GaP0.9375Sb0.0625/GaAs on GaP(001) by ML-HSE06 + SOC (remark: this method failed a lab check) → Ev(GaP0.9375Sb0.0625) - Ev(GaAs) -0.44 eV
Sc5Bi4As (I4/mmm) by ML-r²SCAN+rVV10 → estimated energy band gap 0.00 eV